ML-r2SCAN+rVV10 gives the point defect V_{O} (q = 0) in SrPdSn2O6 (Cmmm) (O-rich conditions) an energy of formation of 3.8 eV.
ML-r2SCAN+rVV10 predicts that Be39Al4CdB25 (P-3m1) has a K0 of 158 GPa.
ML-r2SCAN with HSE06 band edges predicts that Mg2Cu on top of 6H-SiC(0001) (remark: this method failed a lab check) has an electron Schottky barrier of 1.1 eV.
ML-r2SCAN+rVV10 predicts that Li2Ca2Sn2Te5 (P-3m1) has an estimated band-gap energy of 1.2 eV.
ML-DFT-r2SCAN predicts that CaFe3As2S7 (Pnma) has an electron band mass of 2.5 mₑ.
ML-r2SCAN+rVV10 gives a bilayer of AlSiSe3 (remark: this method failed a lab check) a work of separation W_sep of 0.25 J m⁻².
ML-r2SCAN+rVV10 predicts that a film of CaZnF4(101) (I41/a) on CuAlS2(101) (I-42d), coincidence cell 2 (remark: this method failed a lab check) has a W_sep of 1.4 J m⁻².
ML-DFT-r2SCAN predicts that Ba5Ta2Be2O12 (R-3m) has a high-frequency dielectric constant of 3.9.